## hexagonal Ga2In2Li2NiRh in P-6
ML-DFT-r2SCAN results
absorption of a small sphere in water (700 to 1350 nm): 6.10 μm²/μm³